Rough figures, taken from calculations and perturbed at random.

Within the approximate HSE06 approximation, the binding energy (positive if they attract) (between neutral defects) for Ga on Si's site next to Ge on Si's site in alpha-quartz SiO2 (P3221) takes the value -0.22 eV.
If approximate HSE06 is used for Al on Mg's site next to Sc on Mg's site in MgO (Fm-3m), the resulting binding energy (positive if they attract) (between neutral defects) is 0.3 eV.
For Li on Zn's site next to Zn on Ga's site in InGaZnO4 (P2/m, an ordered alloy), the binding energy (positive if they attract) (between neutral defects) expected from approximate HSE06 is about 0.05 eV.
The approximate HSE06 value of the binding energy (positive if they attract) (between neutral defects) for Al on Hf's site next to N on O's site in HfZrO4 (Pc, an ordered alloy) is about 1.86 eV.
If approximate HSE06 is used for the Al-C pair (Al_Si–C_N) in beta-Si₃N₄, the resulting binding energy (positive if they attract) (between neutral defects) is about 1.1 eV.
